Surrogate-model predictions

At the ML-estimated HSE06 level, an extra, interstitial chromium atom next to an extra, interstitial nitrogen atom in m-HfO2 (remark: shallow levels aren't counted) shows a location of ε(+6/+5) above the valence band edge of 0.54 eV.